Surrogate-model predictions

1. wurtzite ZnO, V_O vacancy paired with a chlorine interstitial: ML-estimated HSE06 (remark: shallow levels aren't counted) E_C − ε(+3/+1) 1.63 eV
2. α-Al2O3, As on Al's site next to Y on Al's site: estimated HSE06 (remark: shallow levels aren't counted) ε(0/-2) − E_V 5.9 eV